Estimated by a model fitted to DFT

ML-r2SCAN+rVV10 predicts that a ScPd3(110) [Pm-3m]/Al2O3(100) [C2/m] junction (remark: this method failed a lab check: work of separation) has a W_sep of 1.1 J/m2.
ML-r2SCAN+rVV10 gives a MnPt(110) [P4/mmm]/ScTe(10-13) [P6_3/mmc] junction a W_sep of 2.47 J/m2.
ML-r2SCAN+rVV10 gives an Y3Ge4(001) [Cmcm]/Ru(10-10) [P6_3/mmc] junction a W_sep of 3.54 J/m2.
ML-r2SCAN+rVV10 gives a CaTiO3(010) [Pnma]/ZnS(110) [F-43m] junction a W_sep of 0.82 J/m2.
ML-r2SCAN+rVV10 predicts that a Ba(110)/CaSnO3(001) stack (remark: this method failed a lab check: a work of adhesion's change between two substrates) has a W_sep of 2.49 J/m2.
ML-r2SCAN+rVV10 gives a CoAl(110)/B-ended TiB2(0001) stack (remark: this method has passed no lab check, and failed one on pairs that react) a W_sep of 4.61 J/m2.
ML-r2SCAN+rVV10 gives I-42m V3S(100) on Im-3m Mo(100) a W_sep of 4.85 J/m2.
ML-r2SCAN+rVV10 predicts that a FeNi(001) [P4/mmm]/LaPb3(111) [Pm-3m] junction has a W_sep of 2.11 J/m2.
ML-r2SCAN+rVV10 gives a TaAs(001) [I4_1md]/BaAg5(11-21) [P6/mmm] junction a W_sep of 1.88 J/m2.
ML-r2SCAN+rVV10 gives a Cr5B3(001) [I4/mcm]/Ni3Si(100) [Pm-3m] junction a W_sep of 6.38 J/m2.
ML-r2SCAN+rVV10 predicts that an Ir(111)/B-ended AlB2(0001) stack (remark: this method has passed no lab check, and failed one on pairs that react) has a W_sep of 3.72 J/m2.
ML-r2SCAN+rVV10 predicts that a Zr3Al3C5(0001) [P6_3/mmc]/RuAl2(111) [Fddd] junction (remark: this method failed a lab check: work of separation) has a W_sep of 2.5 J/m2.
ML-r2SCAN+rVV10 predicts that a WS2(0001) [P6_3/mmc]/AgInSe2(103) [I-42d] junction has a W_sep of 0.24 J/m2.
ML-r2SCAN+rVV10 gives a Pt2Si3(0001) [P6_3/mmc]/PtSe2(0001) [P-3m1] junction a W_sep of 1.55 J/m2.
ML-r2SCAN+rVV10 gives a CdCN2(11-20) [R-3m]/Bi2GeO5(100) [Cmc2_1] junction a W_sep of 1.16 J/m2.
ML-r2SCAN+rVV10 predicts that P-6m2 NbN(10-11) on Pnma Nb2C(201) has a W_sep of 4.75 J/m2.